Neural-network predictions for known or invented materials (not calculations):

Ba2YCl7 in P21/c, monoclinic, (0 0 1)-oriented surface, from the bulk band edges | ML-HSE | electron affinity 1.4 eV
LiYFeH6 in F-43m, cubic | ML-r2SCAN shifted to the HSE06 gap with spin–orbit coupling | onset of direct absorption at 10 per μm 4.9 eV
Ru2ZrZn in Fm-3m, cubic | ML-r²SCAN | interband ε2 (2 eV) 11
Na2MgMn2O6 in C2/m | ML-r2SCAN+U | distance to the next conduction band of its spin 0.1 eV
Y2MgMnO6 in R3, rhombohedral | ML-r2SCAN+U | widest phonon gap 24 cm-1
InP/Ga0.375Al0.625As, pseudomorphic on GaAs(001) | ML-HSE06 with spin–orbit coupling | predicted second layer's gap 2.0 eV
La2ScAlO in P6/mmm, hexagonal | ML-r2SCAN+rVV10 | states at Fermi level 0.8 per eV per atom
Tl(0001) on BaSO4(001) (baryte structure) | ML-r2SCAN+rVV10 (remark: this method failed a lab check) | work of adhesion (at most twice the metal's surface energy) 0.32 J/m²